{"formula": "Sc4Au2GaAl intermetallic", "sg": "R-3m, no. 166", "xc": "ML-r²SCAN", "absorption cross section per particle volume (C_abs/V) for a small sphere immersed in water, 400 to 700 nm [μm²/μm³]": 16.1}
{"formula": "Nb2B2As", "sg": "Pmmn, no. 59", "xc": "ML-r²SCAN", "imaginary part of the interband dielectric function at 0.5 eV": 46}
{"formula": "Ca3Co7B2", "sg": "R-3m", "xc": "ML-r²SCAN", "Θ_D from the first moment of the phonon DOS [K]": 451}
{"formula": "NdFe3(AlO3)4", "sg": "P3_121, no. 152", "xc": "ML-r2SCAN+U shifted to the HSE06 gap", "η_max of an ideal 0.5 μm thick solar cell (direct transitions only) [%]": 0.4}